Learned estimates of DFT results (not simulated directly)

monoclinic MoO2(100) with an orthorhombic SiSe2(010) overlayer was studied in ML-r2SCAN+rVV10 (remark: this method failed a lab check), where its work per unit area to separate the interface into two free surfaces equals 0.37 J/m^2. Within ML-r2SCAN+rVV10, cubic SrF2(110) with an orthorhombic Fe3Al2Si4(001) overlayer (remark: this method failed a lab check) is found to have a work per unit area to separate the interface into two free surfaces of 1.01 J/m^2. thortveitite-type Lu2Si2O7(010) with a cubic CaSe(100) overlayer was studied in ML-r2SCAN+rVV10 (remark: this method failed a lab check), where its work per unit area to separate the interface into two free surfaces equals 1.08 J/m^2. Within ML-r2SCAN+rVV10, tetragonal AgLaOS(102) with a cubic CuBr(100) overlayer (remark: this method failed a lab check) is found to have a work per unit area to separate the interface into two free surfaces of 0.82 J/m^2. Within ML-r2SCAN+rVV10, hexagonal Mg(0001) with a hexagonal Co(10-10) overlayer (remark: this method failed a lab check) is found to have a work per unit area to separate the interface into two free surfaces of 2.69 J/m^2. Within ML-r2SCAN+rVV10, Hg2SiSe4(001) (I-4) with a cubic ZnSe(110) overlayer, fit 2 (remark: this method failed a lab check) is found to have a work per unit area to separate the interface into two free surfaces of 0.31 J/m^2. Within ML-r2SCAN+rVV10, monoclinic Ba2ZnO3(001) with a rhombohedral BaSiF6(10-10) overlayer (remark: this method failed a lab check) is found to have a work per unit area to separate the interface into two free surfaces of 0.73 J/m^2. cubic GaP(110) with a monoclinic NbSe3(001) overlayer was studied in ML-r2SCAN+rVV10 (remark: this method failed a lab check), where its work per unit area to separate the interface into two free surfaces equals 0.43 J/m^2.